# Properties predicted by machine learning for materials that may not exist (not simulated directly)

junction between GaN and In0.125Al0.5Ga0.375N, coherently strained to (0001)-oriented Al0.9375Ga0.0625N by ML-HSE06 with spin–orbit coupling (remark: this method failed a lab check) -> ΔEc (second layer relative to the first layer) 0.10 eV